Machine-learning estimates for possibly hypothetical materials:

With ML-r2SCAN, we obtain for I dissolved in Ta at 600 K a ΔG$_{seg}$ at grain boundaries of -1.24 eV.
With ML-r2SCAN, we obtain for Tc in Cu at 650 K a ΔG$_{seg}$ at grain boundaries of -0.30 eV.